Compound  Symmetry  Theory  Unscreened plasma energy of free electrons [eV]
tetragonal Fe₃Au₂  I4/mmm, #139  ML-r²SCAN  6.53
monoclinic MoPd₁₃  C2/m, #12  ML-r²SCAN  3.60
tetragonal Pt₂CoSb  I4/mmm, #139  ML-r²SCAN  4.59
trigonal NbZn₅Au₄  P3m1, #156  ML-r²SCAN  5.06
cubic Ba₃Rh₄P₄  I4̄3m, #217  ML-r²SCAN  2.16
monoclinic Pd₂Pt₂Au₃  C2/m, #12  ML-r²SCAN  4.79
triclinic AgMoF  P1̄, #2  ML-r²SCAN  3.70
LaAl4Si3  P-3  ML-r²SCAN  3.83
cubic Sb₅Se₈  F4̄3m, #216  ML-r²SCAN  1.18
tetragonal MnNiPtCu  I4̄m2, #119  ML-r²SCAN  4.19
hexagonal Y₃Al₄Ge₂  P6̄2m, #189  ML-r²SCAN  2.79
monoclinic Y₂Ag₂Ni  C2/m, #12  ML-r²SCAN  3.31
Y4CuGa12  Im-3m  ML-r²SCAN  4.40
hexagonal MnFeGa  P6₃/mmc, #194  ML-r²SCAN  5.26
BaNi4Au4  P42/nmc  ML-r²SCAN  2.96
cubic O₂CrCo₃Zn₂  Pn3̄m, #224  ML-r²SCAN  2.35